# A fitted model's guesses for materials that may not exist (not simulated directly)

β-AlIn$_x$Ga$_{1-x}$O$_3$ (x = 0.25)/β-AlGaO$_3$ heterojunction, (010) orientation, at the in-plane lattice constant of β-Al$_{0.25}$In$_{0.25}$Ga$_{1.5}$O$_3$ / an ML model of a dielectric-dependent hybrid + SOC (remark: this method failed a lab check) / CBM of β-AlGaO$_3$ relative to β-AlIn$_{0.25}$Ga$_{0.75}$O$_3$ 0.4 eV
Mg$_3$Hg$_2$(110) surface (#127) / ML-r2SCAN / E$_{vac}$ − E$_F$ 3.9 eV
NdGd3O6 (P-4m2) / ML-r2SCAN / bulk modulus K 138 GPa
β-WP$_2$(010) contact on tetragonal SnO(001) / ML-r2SCAN+rVV10 with HSE06 band edges (remark: this method failed a lab check) / electron injection barrier -0.2 eV
interface between HfW$_2$ and N-terminated diamond(001) / ML-r2SCAN with HSE06 band edges (remark: this method failed a lab check) / electron injection barrier 3.5 eV
CsBI$_3$Br (#2) / ML-r2SCAN+rVV10 / E$_f$ -0.8 eV atom⁻¹
a-AsSeS (atomic ratio As:Se:S = 30:31:39) / ML-r2SCAN+rVV10 (remark: a learned potential made the glass) / modulus of elasticity 13 GPa
MgWN$_2$(10$\bar{1}$) surface (#11) / ML-r2SCAN / E$_{vac}$ − E$_F$ 2.9 eV
interface between RhBi and CdTe(001) / ML-r2SCAN with HSE06 band edges (remark: this method failed a lab check) / electron injection barrier 0.4 eV
NaDyO$_2$ (#166), temperature: 300 K / ML-r2SCAN / isotopically pure κ$_{ph}$ 8 W/m-K
CoTa$_2$S$_4$ (#1) / ML-r2SCAN / bulk modulus K 91 GPa
Sr$_3$LaInSb$_4$ (#9) / ML-r2SCAN / estimated energy gap 0.6 eV
InVSbO6 (C2/c), at 300 K / ML-r2SCAN+U / isotopically pure κ$_{ph}$ 8 W/m-K
Rb$_8$Mg$_3$MnTe$_2$Se$_6$ (#2) / ML-r2SCAN / estimated energy gap 2.1 eV
Ca$_2$Mn$_2$C$_3$(131) surface (#12) / ML-r2SCAN / E$_{vac}$ − E$_F$ 3.2 eV
K$_4$Pa$_3$Si$_4$O$_{17}$ (#12) / ML-r2SCAN / estimated energy gap 0.0 eV
NdAgMo6PdSe10 (R3m) / ML-r2SCAN / E$_f$ -0.7 eV atom⁻¹
melt-quenched amorphous As-Te-S-Se (31 at.% Te, 21 at.% S and 11 at.% Se, balance As) / ML-r2SCAN (remark: a learned potential made the glass) / ε$_s$ 17
Ga$_4$CO$_8$ (#12), neutral O-site vacancy, O-rich limit / ML-HSE06 / formation energy 3.5 eV
cubic ZnSe(110)/cubic Mg$_2$Sn(110) interface / ML-r2SCAN+rVV10 with HSE06 band edges / VBM of ZnSe relative to Mg$_2$Sn -1.8 eV
Mg3Ni (P42/n), (110) surface / an ML model of the study of adsorption in HSE06 (starting from r2SCAN+rVV10's structures) / oxygen adsorption energy calculated with the HSE06 hybrid functional -1.6 eV
Zn$_2$Pb$_3$O$_8$ (#12) / ML-r2SCAN0 / ε$_{inf}$ 4.5
InAlGe2Se2 (R3m) / ML-r2SCAN+rVV10 / shear modulus μ 22 GPa
Ga$_5$Cu$_2$O$_7$F$_3$ (#12) / ML-r2SCAN / E$_f$ -2.0 eV atom⁻¹
La$_3$Co$_4$Ge$_4$ (#71) / ML-r2SCAN / shear modulus μ 44 GPa
Al$_3$Fe$_5$Sn$_3$Rh (#25) / ML-r2SCAN / shear modulus μ 61 GPa
CsNdSe$_2$ (#166) / ML-r2SCAN / electronic contribution to the dielectric constant from r2SCAN 5.1
RbBi$_3$Si$_2$As$_6$O$_{24}$ (#147) / ML-r2SCAN / estimated energy gap 3.7 eV
AgGdCoO3 (C2/m) / ML-r2SCAN / ε$_{inf}$ 5.8
R-3m CaCN2(11-20) on Cc Al2As3(010) / ML-r2SCAN+rVV10 with HSE06 band edges / VBM of CaCN$_2$ relative to Al$_2$As$_3$ -1.9 eV
a-In–Sn–Si–O (18.6 at.% In, 13.8 at.% Sn, 4 at.% Si and 63.6 at.% O) / ML-r2SCAN+rVV10 (remark: a learned potential made the glass) / formation energy per atom (E$_{form}$) -1.9 eV atom⁻¹
a-Si–K–B–Na–O (20 at.% Si, 16.1 at.% K, 4.8 at.% B, 2.6 at.% Na and 56.5 at.% O) / ML-r2SCAN with HSE06's shift (remark: a learned potential made the glass; this method failed a lab check) / estimated optical band gap E$_g$ from the Tauc plot 5.8 eV